Compound; Symmetry; Functional; Interband part of Im ε(ω) at a photon energy of 1.25 eV
Nb2Mg5As3N2; I4/mmm; ML-r2SCAN; 9.1
Sr3Pd4Bi2; C2/m; ML-r2SCAN+rVV10; 18.2
La12Ti3Mo3Rh10; Fmm2; ML-r2SCAN; 35.0
BaCu6Ag2; P4/mmm; ML-r2SCAN; 25.6
LaBi2; P2_1/c; ML-r2SCAN+rVV10; 26.8
SrCaLaRh3; P6/mmm; ML-r2SCAN; 22.6
Mn5Ni5P6N4; P2_1/m; ML-r2SCAN; 25.1
Hf3Zr2Sc3In4C4; C2; ML-r2SCAN; 20.7
Ca2LaGa4In3; P-4m2; ML-r2SCAN; 29.5
BaSr2ThPt; P4/mmm; ML-r2SCAN; 20.8
Ag7In2; P-31m; ML-r2SCAN; 11.2
Zr2PdAl; Pmmm; ML-r2SCAN; 29.5
La6HfAlIn5Ru; Immm; ML-r2SCAN; 33.5
Ta3NbGe2C2; P3m1; ML-r2SCAN; 31.8
MgNi2Pt9; P4/mmm; ML-r2SCAN; 45.6
Zr5Ir2Bi2; Cmce; ML-r2SCAN; 26.0
La2MgCr2Al; P2_1/c; ML-r2SCAN; 32.8
Nb5Au; Cmmm; ML-r2SCAN; 48.9
AlZn10Co6AgPd6; R3m; ML-r2SCAN; 24.0
Ho2Al2Ge2C; C2/m; ML-r2SCAN; 18.1
Y2TiV3; P4/mmm; ML-r2SCAN; 23.9
GaZn5; P1; ML-r2SCAN; 48.4
PdNaTe; P-1; ML-r2SCAN+rVV10; 5.59
PtTeO4; Cmmm; ML-r2SCAN+U; 2.20